V(110) coating on Nb2O5(100); ML-r2SCAN+rVV10 with HSE06 band edges; barrier height ΦBn: 0.36 eV
SrSnO3/LaYO3 heterostructure grown on K0.5Ag0.5NbO3(001); an ML model of a dielectric-dependent hybrid+SOC (remark: this method failed a lab check); conduction band offset (LaYO3 relative to SrSnO3): 3.15 eV
Y2Se2Te (I4/mmm); ML-r2SCAN; high-frequency dielectric constant: 7.81
alpha-Zr2N2S, antisite sulfur on the nitrogen sublattice; ML-HSE06 (remark: further charges may be stable); trap level Et − Ev (+/0): 1.46 eV